Predictions of a model fitted to DFT for materials that may not exist.

At the ML-DFT-r2SCAN level, Ba2ScSbO6 (space group P21/c) shows a conduction-band effective mass of 0.6 m_0.
According to ML-r2SCAN+U, FeZn2AsO6 (space group #146) has a conduction-band effective mass of 10 m_0.
At the ML-r2SCAN+rVV10 level, ZnH38C27N4O10 (space group #5) shows a conduction-band effective mass of 11 m_0.
According to ML-DFT-r2SCAN, CaPa8Be3N16 (space group Cmcm) has a conduction-band effective mass of 1.8 m_0.
At the ML-DFT-r2SCAN level, lanthanum fluoride selenide (LaSeF) (space group #129) shows a conduction-band effective mass of 0.4 m_0.
At the ML-r2SCAN+rVV10 level, mercury indium sulfide (HgIn2S4) (space group #2) shows a conduction-band effective mass of 0.20 m_0.
At the ML-DFT-r2SCAN level, Hf7CaTeO17 (space group #2) shows a conduction-band effective mass of 2.6 m_0.
According to ML-r2SCAN+rVV10, Sb2As2H30C40Br3N3 (space group #12) has a conduction-band effective mass of 4 m_0.
At the ML-r2SCAN+rVV10 level, barium zirconium sulfide (BaZrS3) (space group #15) shows a conduction-band effective mass of 0.5 m_0.
According to ML-r2SCAN+U, MgMnSi4O10 (space group P4/ncc) has a conduction-band effective mass of 0.6 m_0.
According to ML-DFT-r2SCAN, C9H12BrNO3S (space group #2) has a conduction-band effective mass of 7 m_0.
According to ML-DFT-r2SCAN, K2Zn2Be2Si3Te11 (space group Imma) has a conduction-band effective mass of 0.6 m_0.
At the ML-r2SCAN+rVV10 level, CdMgTe4 (space group #148) shows a conduction-band effective mass of 0.5 m_0.
At the ML-r2SCAN+rVV10 level, BiAgCs2 (space group #63) shows a conduction-band effective mass of 0.3 m_0.
At the ML-HSE06 with spin-orbit coupling where it matters, over all directions level, Nb4Bi2O13 (space group #128) shows a conduction-band effective mass of 0.9 m_0.
According to ML-DFT-r2SCAN, Hg3Zn3Be7S12 (space group #144) has a conduction-band effective mass of 0.4 m_0.
According to ML-r2SCAN+rVV10, TiLu3K3Se2O12 (space group #2) has a conduction-band effective mass of 6 m_0.
According to ML-DFT-r2SCAN, NpRbCsF6 (space group #59) has a conduction-band effective mass of 28 m_0.
At the ML-r2SCAN+U level, AgCr3O5 (space group P63/m) shows a conduction-band effective mass of 1.5 m_0.
At the ML-HSE06 with spin-orbit coupling where it matters, over all directions level, IrSb6O12 (space group #148) shows a conduction-band effective mass of 8 m_0.
At the ML-r2SCAN+U level, strontium metaborate (SrB2O4) (space group #29) shows a conduction-band effective mass of 0.6 m_0.
According to ML-DFT-r2SCAN, ZnCuAs2O7 (space group #2) has a conduction-band effective mass of 12 m_0.
At the ML-r2SCAN+rVV10 level, zirconium molybdate (ZrMo2O8) (space group #36) shows a conduction-band effective mass of 1.1 m_0.
At the ML-DFT-r2SCAN level, Mg3(BH4)3(BO3) (space group Cmc21) shows a conduction-band effective mass of 0.9 m_0.